# Surrogate-model predictions for known or invented materials (not calculations)

| Compound | Space group | Method | Energy separation of the spin-split valence bands [meV] |
|---|---|---|---|
| Ga2WSe4 | P21 | ML-r²SCAN + SOC | 22.96 |
| Cs2CdBrCl3 | Immm | ML-r²SCAN + SOC | 0.00 |
| NaVNiSb6O13 | Imma | ML-r²SCAN + SOC | 0.00 |
| BaLaCuTeS2 | Cmcm | ML-r²SCAN + SOC | 0.00 |
| C13H15TiO4Zn | P-1 | ML-r²SCAN + SOC | 0.00 |
| K4UO2(PO4)2 | P4_2/nmc | ML-r²SCAN + SOC | 0.00 |
| FeSi4Bi3O14 | C2/m | ML-r²SCAN + SOC | 0.00 |
| GeSiS3 | C2/m | ML-r²SCAN + SOC | 0.00 |